Machine-learning estimates for materials that may not exist (not calculations):

We ran ML-r²SCAN on Ce2(CBr2)BrCl in Cmmm and found that its effective mass of electrons is 17.0 m_0.
When C5H4O2N4 in Cm is calculated with ML-r2SCAN+rVV10, the effective mass of electrons is 5.0 m_0.
We ran ML-r2SCAN+U on V2Si2Bi2Te6O5 in P-1 and found that its effective mass of electrons is 0.94 m_0.
When La3VO7 in C2221 is calculated with ML-r²SCAN, the effective mass of electrons is 2.66 m_0.
When orthorhombic TaAsSbCl13 in Cmc21, No. 36 is calculated with ML-r2SCAN+rVV10, the effective mass of electrons is 4.7 m_0.
We ran ML-r²SCAN on monoclinic La2BeTiO6 in P21/c, No. 14 and found that its effective mass of electrons is 2.30 m_0.
When trigonal CsScP2Se6 in P-31c, No. 163 is calculated with ML-r2SCAN+rVV10, the effective mass of electrons is 2.8 m_0.
When orthorhombic RbK2PtO2 in Pnnm, No. 58 is calculated with ML-r2SCAN+rVV10, the effective mass of electrons is 16.5 m_0.